Surrogate-model predictions

According to estimated DFT-HSE06, a nearest-neighbor V_Ga–Si_Ga pair in wurtzite GaN has a binding energy E_b (energy released on pairing) for (Si_Ga-V_Ga) (q = +1) formed from Si_Ga (q = +1) + V_Ga (q = 0) of 0.42 eV.